Surrogate-model predictions

- alpha-quartz silicon(IV) oxide in #154, (Li_Si–Ge_Si) defect complex: ML-estimated HSE06 (remark: shallow levels aren't counted) transition level above valence band (-1/-2) 3.71 eV
- monoclinic zirconium(IV) oxide, (In_Zr–Cl_O) defect complex: ML-estimated HSE06 (remark: shallow levels aren't counted) transition level above valence band (+4/+2) 0.44 eV
- 3C-gallium monophosphide, (W_Ga–Mo_Ga) defect complex: ML-estimated HSE06 (remark: shallow levels aren't counted) transition level above valence band (-1/-2) 2.18 eV
- α-quartz germanium(IV) oxide, (Mn_i–Br_O) defect complex: estimated HSE06 (remark: shallow levels aren't counted) transition level above valence band (+2/+1) 3.37 eV
- 4H-carborundum, (Na_i–S_C) defect complex: surrogate HSE06 (remark: shallow levels aren't counted) transition level above valence band (+3/+2) 1.91 eV
- elemental silicon-I, (Fe_i–Te_Si) defect complex: ML-HSE06 (remark: shallow levels aren't counted) transition level above valence band (+2/+1) 0.56 eV
- α-aluminum(III) oxide, (Li_i–Ca_Al) defect complex: surrogate HSE06 (remark: shallow levels aren't counted) transition level above valence band (+1/0) 0.73 eV
- hexagonal La2O3 in P-3m1, Te on O's site next to interstitial Co: surrogate HSE06 (remark: shallow levels aren't counted) transition level above valence band (-1/-3) 5.23 eV
- wurtzite AlN in P63mc, Al on N's site next to Y on Al's site: ML-estimated HSE06 (remark: shallow levels aren't counted) transition level above valence band (+4/+3) 1.84 eV
- cubic yttrium sesquioxide, (Lu_Y–C_O) defect complex: ML-HSE06 (remark: shallow levels aren't counted) transition level above valence band (+4/+2) 2.68 eV
- B1 magnesium monoxide, (Co_i–Ag_Mg) defect complex: ML-HSE06 (remark: shallow levels aren't counted) transition level above valence band (+1/0) 3.53 eV
- red copper oxide in #224, (Li_i–Zn_Cu) defect complex: ML-HSE06 (remark: shallow levels aren't counted) transition level above valence band (+1/0) 1.24 eV
- α-gallium mononitride, (Ga_i–F_i) defect complex: estimated HSE06 (remark: shallow levels aren't counted) transition level above valence band (+2/0) 2.57 eV
- beta-trisilicon tetranitride, (H_i–Y_Si) defect complex: estimated HSE06 (remark: shallow levels aren't counted) transition level above valence band (0/-2) 4.15 eV
- monoclinic gallium sesquioxide, (Sn_Ga–B_Ga) defect complex: ML-predicted HSE06 (remark: shallow levels aren't counted) transition level above valence band (+2/+1) 0.24 eV
- monoclinic HfO2 in P21/c, B on Hf's site next to F on O's site: estimated HSE06 (remark: shallow levels aren't counted) transition level above valence band (-1/-2) 5.17 eV